Estimates, from a fitted model

# ML-estimated Poissons ratio
HgS0.2Se0.8 (F-43m) is 0.37
HgRhI2Cl3 is 0.29
Mn0.348Rh0.0387Co0.58Ga0.3333 is 0.30
Cs2Ba3Ti3Nb2N10 is 0.30
Hf2NO is 0.29
ScPdV0.37B0.63N (P4/nmm) is 0.31
ZnRhF7 is 0.24
Cu6Ge5 is 0.30
Sn2SN is 0.25
SnP2S7 is 0.25
SrAl0.22Ga0.78Ge is 0.20
Nb0.85Pr0.15C0.964 (Fm-3m) is 0.22
Gd4GaC3 is 0.25
Rb3AsP3H5 is 0.26
Tb2HgNi2 is 0.33
Ti4InN3 (P63/mmc) is 0.23